| Compound | Space group | System | Theory | Remark | Result |
|---|---|---|---|---|---|
| orthorhombic CrOCl | Pmmn, orthorhombic | - | ML-r²SCAN+U+rVV10 and HSE06 | - | static dielectric constant 6.6 |
| monoclinic CsMn3Co7O14 (cesium manganese cobalt oxide) | Cc, monoclinic | - | ML-r²SCAN+U | - | formation energy -1.53 eV/atom |
| rhombohedral Sb | R-3m, rhombohedral | dilute Cs impurity | ML-r²SCAN+rVV10 | - | heat of solution from its element 0.60 eV |
| Bi(0001) on RuO2(110) (rutile structure) | - | - | ML-r²SCAN+rVV10 | this method failed a lab check | work of separation 1.13 J/m² |
| Cu2Hg3Ga2Se2Cl6 | P-1 | - | ML-HSEsol | - | static dielectric constant 7.7 |
| tetragonal Sm2BeGa2O7 (samarium beryllium gallium oxide) | P-42_1m, tetragonal | - | ML-DFT-r2SCAN | - | formation energy -2.94 eV/atom |
| (1 1 1)-oriented tetragonal Pr-Ir-Sn compound Pr5Ir4Sn10 surface | P4/mbm, tetragonal | - | ML-DFT-r2SCAN | - | surface energy 1.14 J/m2 |
| orthorhombic SbOF | Pnma, orthorhombic | at T = 300 K | ML-r²SCAN+rVV10 | - | isotopically pure lattice thermal conductivity 2.74 W/(m K) |
| monoclinic BaMg2(PO4)2 | P2_1/c, monoclinic | - | ML-DFT-HSE06 | - | electronic permittivity 2.38 |
| rhombohedral Ba-La-Ag-Sn compound BaLa2Ag2Sn2 | R-3m, rhombohedral | - | ML-DFT-r2SCAN | - | shear modulus 23.8 GPa |
| lithium nitride (11-20)/zinc gallium telluride (001), coincidence cell 3 | - | - | ML-r²SCAN+rVV10 with HSE06 band edges | - | valence offset (film less substrate) 0.01 eV |
| a-(SiO2)0.889(Sc2O3)0.083(Y2O3)0.028 | - | - | ML-DFT-r2SCAN | a learned potential made the glass | formation energy -3.05 eV/atom |